Estimated by a model fitted to DFT

HfZrO4 (Pc), Ga on Hf's site next to Mn on Hf's site, an ordered alloy
functional: ML-predicted HSE06 hybrid DFT
remark: shallow levels aren't counted
ε(2−/−) − E_v: 2.09 eV

hexagonal lanthanum oxide (P3̄m1), Ga substituting for La complexed with Ta substituting for La
functional: ML-estimated HSE06 hybrid DFT
remark: shallow levels aren't counted
E_c − ε(−/0): 0.75 eV

h-boron nitride (P6₃/mmc), Ga substituting for B complexed with vanadium in an interstitial position
functional: surrogate HSE06 hybrid DFT
binding energy of the complex ((Ga_B–vanadiumᵢ)× formed from Ga_B× + vanadiumᵢ×, > 0 is attractive): 2.37 eV

monoclinic hafnium oxide (P2₁/c), migration of the Pd interstitial, monoclinic, charge state +1
functional: ML-estimated HSE06 hybrid DFT
migration barrier: 2.93 eV

rhombohedral alumina (R3̄c), migration of the Bi interstitial, corundum, charge state +1
functional: ML-estimated r2SCAN meta-GGA
migration barrier: 1.97 eV

wurtzite BeO (P63mc), Y on Be's site next to Y on Be's site
functional: ML-predicted HSE06 hybrid DFT
remark: shallow levels aren't counted
ε(0/2+) − E_v: 7.07 eV

SiC (P63mc), vanadium migration by the vacancy mechanism, 4H, on Si's site, paired with a vacancy of Si, charge -1
functional: surrogate r2SCAN meta-GGA
migration barrier: 4.59 eV

trigonal silica (P3₂21), migration of the N interstitial, α-quartz, charge state +1
functional: surrogate HSE06 hybrid DFT
migration barrier: 1.59 eV

cubic silicon (Fd3̄m), migration of the Hf interstitial, diamond-cubic, charge state +2
functional: ML-HSE06 hybrid DFT
migration barrier: 1.92 eV

ZrSiO4 (I41/amd), Mg on Si's site next to interstitial F
functional: ML-predicted HSE06 hybrid DFT
remark: shallow levels aren't counted
acceptor ionization energy (−/0): 1.43 eV

monoclinic IGZO (P2/m), Mg substituting for Zn complexed with Y substituting for Ga, long-range-ordered alloy
functional: ML-HSE06 hybrid DFT
remark: shallow levels aren't counted
ε(0/+) − E_v: 0.08 eV

tetragonal zirconia (P4₂/nmc), migration of the N interstitial, tetragonal, charge state -1
functional: estimated HSE06 hybrid DFT
migration barrier: 1.37 eV